Surrogate-model predictions

{"formula": "wurtzite GaN", "case": "Mn_Ga-Na_i pair", "xc": "ML-HSE06", "binding energy of the pair in charge state +2 [eV]": -0.22}
{"formula": "c-In2O3", "case": "complex of Ti occupying one In site and substitutional N on the O site at nearest-neighbour separation", "xc": "ML-HSE06", "remark": "shallow levels aren't counted", "charge transition level (+5/+4) below the conduction band minimum [eV]": 1.99}
{"formula": "Si2N2O", "sg": "Cmc21", "case": "Pd interstitial in charge state +2, orthorhombic", "xc": "estimated r2SCAN", "migration enthalpy [eV]": 0.54}
{"formula": "ZnS", "sg": "F-43m", "case": "vanadium migration by the interstitial mechanism, zinc-blende, charge +2", "xc": "ML-estimated DFT (r2SCAN)", "migration barrier [eV]": 1.25}